ML-HSE06+SOC predicts that the Ga0.75Al0.25As/Ga0.625Al0.375P heterojunction, strained to GaAs (001) (remark: this method failed a lab check) has an electron barrier from the first layer into the second of -0.2 eV.
ML-HSE06+SOC gives Al0.75Ga0.25As/Al0.8125Ga0.1875As on MgS(110) (remark: this method failed a lab check) an electron barrier from the first layer into the second of -0.1 eV.
ML-HSE06+SOC predicts that AlAs0.375P0.625/In0.375Ga0.625As on AlAs0.375P0.625(001) (remark: this method failed a lab check) has an electron barrier from the first layer into the second of -0.1 eV.
ML-HSE06+SOC predicts that Al0.3125Ga0.6875As/GaAs0.625Sb0.375 on GaAs(001) (remark: this method failed a lab check) has an electron barrier from the first layer into the second of -0.1 eV.
ML-HSE06+SOC gives the Al0.0625Ga0.9375As0.0625Sb0.9375/Ga0.5Al0.5Sb heterojunction, strained to InAs0.9375Sb0.0625 (001) (remark: this method failed a lab check) an electron barrier from the first layer into the second of 0.4 eV.
ML-HSE06+SOC predicts that the Sn/GaAs heterojunction, strained to GaAs (110) (remark: this method failed a lab check) has an electron barrier from the first layer into the second of 0.2 eV.
ML-HSE06+SOC gives In0.375Al0.625As0.25Sb0.75/In0.9375Ga0.0625P on InP(001) (remark: this method failed a lab check) an electron barrier from the first layer into the second of -0.6 eV.
ML-HSE06+SOC predicts that the In0.8125Ga0.1875As0.0625P0.9375/Al0.875Ga0.125As0.8125P0.1875 heterojunction, strained to GaAs (001) (remark: this method failed a lab check) has an electron barrier from the first layer into the second of 0.2 eV.
ML-HSE06+SOC gives the Ge0.4375Si0.5625/Ge0.5Si0.5 heterojunction, strained to Si0.75Ge0.25 (001) (remark: this method failed a lab check) an electron barrier from the first layer into the second of 0.0 eV.
ML-HSE06+SOC predicts that the In0.4375Ga0.5625As0.1875P0.8125/In0.6875Ga0.3125As0.125P0.875 heterojunction, strained to InP (001) (remark: this method failed a lab check) has an electron barrier from the first layer into the second of -0.1 eV.
ML-HSE06+SOC gives In0.125Al0.875Sb/In0.5Al0.5As on GaSb(001) (remark: this method failed a lab check) an electron barrier from the first layer into the second of -0.8 eV.
ML-HSE06+SOC gives the GaSb/In0.375Ga0.625As0.25Sb0.75 heterojunction, strained to InP (001) (remark: this method failed a lab check) an electron barrier from the first layer into the second of -0.4 eV.